# Learned estimates of DFT results for known or invented materials (not simulated directly)

Q: What does ML-r2SCAN give for the tetragonal SrZn2SnGe(116) surface (#107)?
A: The E_surf is 0.6 J/m2.

Task: estimate the ML-r2SCAN result for amorphous Al67Si33 oxynitride with 37% N (remark: a learned potential made the glass).
Answer: εs 8

Q: What does ML-r2SCAN+rVV10 give for rhombohedral Ti3VTe6 (#148)?
A: The predicted bandgap is 0.0 eV.

Q: What does ML-r2SCAN+rVV10 give for amorphous As65P25Ba6Al4 oxide (remark: a learned potential made the glass)?
A: The formation energy per atom is -1.9 eV per atom.

Q: What does ML-r2SCAN with HSE06 band edges give for a Mo2N/GaN (000-1) Schottky junction (remark: this method failed a lab check)?
A: The electron barrier height is 1.4 eV.

Task: estimate the ML-r2SCAN+rVV10 result for I41/amd ZrSiO4(110) on F-43m ScPdSb(110) (remark: this method failed a lab check).
Answer: ideal work of separation (W_sep) 1.2 J/m2

Task: estimate the ML-r2SCAN+rVV10 result for a-Si0.48Zr0.24Ti0.16Al0.12O1.94 (remark: a learned potential made the glass).
Answer: tensile modulus 84 GPa

Q: What does ML-r2SCAN with HSE06 band edges give for an Au2Pb/BeTe (110) Schottky junction (remark: this method failed a lab check)?
A: The electron barrier height is 1.8 eV.